# Neural-network predictions for known or invented materials (not simulated directly)

1. V₄ZnSnN₂ (vanadium zinc tin nitride) (P-6m2, No. 187): ML-r²SCAN ħω_p 2.56 eV
2. Nb2NiTeSe3 (C2/m): ML-r2SCAN+rVV10 ħω_p 1.54 eV
3. YCu₂AsO₄ (P-3m1, No. 164): ML-r²SCAN G 29.2 GPa
4. monolayer SnSe₂/TiC (100): ML-r2SCAN+rVV10 with HSE06 band edges (remark: this method failed a lab check) Schottky barrier to the conduction band 0.08 eV
5. hexagonal PbI₂ (0001) [4H polytype] on top of cubic BeTe (110): ML-r2SCAN+rVV10 with HSE06 band edges valence band offset ΔEv (positive if lower in the substrate) -1.08 eV
6. amorphous SiO₂–HfO₂ dielectric stack incorporating a layer of Sn–Be–O with cation fractions of 75% Sn and 25% Be: ML-r²SCAN (remark: a learned potential made the glass; this method failed a lab check; the HfO2 is largely crystalline) gate threshold voltage shift 0.003 V
7. cubic YPt₂ (100)/trigonal Ag₂BaS₂ (0001) junction: ML-r2SCAN+rVV10 (remark: this method failed a lab check) work of separation (WoS) 2.08 J m-2
8. Ca₅In₁₇Ge₈ (calcium indium germanide) (Amm2, No. 38): ML-r²SCAN bulk modulus B 47.3 GPa
9. NaNdHfO₄ (sodium neodymium hafnium oxide) (P4/nmm, No. 129): ML-r²SCAN total (electronic + ionic) dielectric constant 19.9
10. La3Ru2Sb4 (C2/m): ML-r²SCAN predicted band gap 0.00 eV
11. Hf-Ni-Ca compound HfNiCa (Pnma, No. 62), (101) facet: ML-r²SCAN r²SCAN adsorption energy of Cl -3.14 eV
12. TiSnO₃ (titanium tin oxide) (Pnma, No. 62): ML-r²SCAN bulk modulus B 94 GPa
13. PtS₂ (platinum sulfide) (R-3m, No. 166): ML-r2SCAN and r2SCAN+rVV10 total (electronic + ionic) dielectric constant 12.5
14. Ni-Cu compound NiCu (R-3m, No. 166), (0001) facet: ML-r²SCAN specific surface energy 1.92 J m-2
15. PbZr₀.₇₅Sn₀.₂₅O₃/Ba₀.₅Sr₀.₅HfO₃ heterojunction on a (001) KTaO₃ substrate: an ML model of a dielectric-dependent hybrid+SOC (remark: this method failed a lab check) valence band offset ΔEv (positive if lower in the second layer) 1.07 eV
16. cubic PbS (100) on top of cubic BaSnO₃ (110): ML-r2SCAN+rVV10 with HSE06 band edges valence band offset ΔEv (positive if lower in the substrate) 2.85 eV